Machine-learning estimates, not calculations

compound & symmetry & case & functional & remark & result \\
\hline
monoclinic HfO2 & P21/c & vacant Hf site paired with the V_Hf defect at nearest-neighbour distance & ML-predicted HSE06 & shallow levels aren't counted & transition level above valence band (-3/-4) 2.26 eV \\
3C-SiC & - & C on the Si site next to a Se_C substitution & ML-estimated HSE06 & shallow levels aren't counted & transition level below conduction band (+2/+1) 0.57 eV \\